Fm-3m Rb2S(111) on P21/c TlAsS2(001) | ML-r²SCAN+rVV10 with HSE06 band edges | valence offset (film less substrate): 0.41 eV
Ti2Rh2Bi3 in C2/m, V_Bi migration, path: the easiest | ML-r²SCAN on a learned potential's paths | migration barrier: 0.90 eV
Ba3YAs3 in P2_1/c | ML-r²SCAN+rVV10 (remark: without LO-TO splitting) | highest zone-center phonon frequency: 224 cm⁻¹
Si(111)/AuGa2 interface, with Ge segregation | ML-r²SCAN | interface energy: 0.58 J/m²